This document contains no calculations or measurements, only machine-learned estimates of what each named method would give. Some random noise has been added.

Evaluating the defect-pair binding energy for Sb on the Ge sublattice directly beside interstitial Pt in SiGe, ordered as zinc blende (the real alloy is random) (remark: all defects neutral) with estimated HSE06 gives about -0.2 eV.
Note on the vacancy-centred B3GeV cluster in silicon: total complex binding energy (summed formation energies of the neutral constituents minus that of the neutral cluster) with estimated HSE06 is 2.53 eV.
In estimated HSE06, the total binding energy associated with the B2Se2V complex in Ge (remark: all defects neutral) is 4.8 eV.
With exchange and correlation described by estimated HSE06, the association energy (energy released on pairing, with all species neutral) for Re on the Si sublattice paired with interstitial O at nearest-neighbour distance in Si is about 0.5 eV.
The table lists the estimated HSE06 pairing energy (isolated neutral defects minus neutral pair, positive if bound) for germanium containing a substitutional Te atom and substitutional Pt as nearest neighbours as 1.4 eV.
The estimated HSE06 data give the neutral-pair binding energy (positive when the pair is more stable than its separate neutral parts) for the nearest-neighbour configuration of a substitutional Pd atom and the Ni interstitial in germanium as 1.3 eV.
For an interstitial Pt atom next to a substitutional Sc atom in silicon, the pair dissociation energy (energy needed to split the neutral pair into isolated neutral defects) expected from estimated HSE06 is 3.0 eV.
The value we adopt for the estimated HSE06 interstitial-to-cluster binding energy of a single Cr interstitial attached to a dopant-vacancy complex of composition BiV in germanium (remark: all defects neutral) is 2.7 eV.
Estimated HSE06 defect-pair binding energy (all species neutral, positive for attraction) for substitutional O on the Ge site in the first coordination shell of interstitial O in germanium: 1.4 eV.
With estimated HSE06, the stepwise interstitial binding energy for interstitial vanadium bound to a vacancy decorated with four N on adjacent substitutional sites in germanium (remark: all defects neutral) is 2.1 eV.
We consider a complex of one vacancy and two N on adjoining lattice sites in silicon after capturing interstitial Hf, for which the estimated HSE06 interstitial detachment energy (cost of moving the added interstitial far from the cluster, all species neutral) is 3.2 eV.
For reference, the estimated HSE06 neutral-pair binding energy (positive when the pair is more stable than its separate neutral parts) for an interstitial H atom with Ta at an interstitial site as its nearest neighbour in germanium is 1.67 eV.
Estimated HSE06 puts the defect-pair binding energy for the Zn-on-Si substitution with the Cr_Ge substitutional defect as its nearest neighbour in SiGe, ordered as zinc blende (the real alloy is random) (remark: all defects neutral) at 0.4 eV.
The binding energy (cost of moving the two defects far apart, all species neutral) for the first-neighbour pair formed by a single Li atom replacing Ge and H at a site normally held by Ge in SiGe, ordered as zinc blende (the real alloy is random), according to estimated HSE06, is about 1.8 eV.
If estimated HSE06 is used for the first-neighbour pair formed by a single Ti atom replacing Si and a single Cu atom replacing Si in Si (Fd-3m), the resulting defect binding energy (pair and separate parts all uncharged, positive means bound) is 1.15 eV.
The estimated HSE06 value of the binding energy (separated minus paired, all defects neutral) for substitutional Cr on the Ge site next to interstitial Au in SiGe, ordered as zinc blende (the real alloy is random) is 1.2 eV.
